formula	space group	system	functional	remark	result
trigonal ordered MgSe0.5S0.5	P3m1	P_S	ML-r²SCAN with HSE06 band edges	further charges may be stable	(0/+1) defect level above the top of the valence band 0.91 eV
triclinic C7H12N2O3	P-1	-	ML-r2SCAN meta-GGA	without LO-TO splitting	ω_max(Γ) 3262 1/cm
orthorhombic Pd16Al7La2	Immm	-	ML-r2SCAN meta-GGA	-	estimated energy gap 0.00 eV
Sm(0001) (P63/mmc) on top of Si2N2O(100) (Cmc21)	-	-	ML-r²SCAN+rVV10	this method failed a lab check	interfacial work of separation 3.83 J m⁻²
amorphous Al57Si32Ti11 oxide	-	-	ML-r2SCAN meta-GGA	a learned potential made the glass	formation energy -3.05 eV/atom
orthorhombic TiSc2O5(1 0 1)	Pnma	from the bulk band edges	ML-r2SCAN meta-GGA	-	IP 6.79 eV
LiZn2InS4	I-42m	-	ML-HSE06 with spin-orbit coupling	-	estimated energy gap 3.18 eV
AgCl(100) (Fm-3m) on top of Cu2SiSe3(010) (Cc)	-	-	ML-r²SCAN+rVV10	this method failed a lab check	interfacial work of separation 0.68 J m⁻²
ZnS0.3125Te0.6875/Zn0.8125Mg0.1875Se on GaSb(001)	-	-	ML-HSE06+SOC	this method failed a lab check	CBM of Zn0.8125Mg0.1875Se relative to ZnS0.3125Te0.6875 -0.25 eV
monoclinic InIrBa2	Cm	-	ML-r2SCAN meta-GGA	-	orientation-averaged linear expansion coefficient α(300 K) 16.1 ppm/°C
monoclinic Cu2B2TeSe3	P21	-	ML-HSE06 hybrid DFT	-	ΔE_f -0.13 eV/atom
SbI2Br3Cl6	C2/m	-	ML-r²SCAN+rVV10	-	ΔE_f -0.53 eV/atom
tetragonal CuLaSi	I41md	copper–silicon anti-site defect pair, charge: 0	ML-r2SCAN meta-GGA	-	energy cost of swapping two nearby atoms 0.46 eV
AlP1−xSbx (x = 0.125)/AlAs1−xPx (x = 0.1875) heterojunction, pseudomorphic on GaAs(001)	-	-	ML-HSE06+SOC	this method failed a lab check	CBM of AlAs0.8125P0.1875 relative to AlP0.875Sb0.125 0.28 eV
orthorhombic CrGeTe3	Cmc21	-	ML-r²SCAN+rVV10	-	ΔE_f -0.24 eV/atom
rhombohedral SnMnF6(10-11)	R-3	from the bulk band edges	ML-r²SCAN+U	-	IP 8.08 eV